These calculated values have been blurred a little, so none is exact

{"compound": "HfO2", "space_group": "Pca21", "system": "Si on Hf's site next to Si on Hf's site", "method": "approximate DFT-HSE06", "complex binding energy ((Si_Hf–Si_Hf)[+] from Si_Hf[0] + Si_Hf[+], isolated defects minus complex) [eV]": 1.33}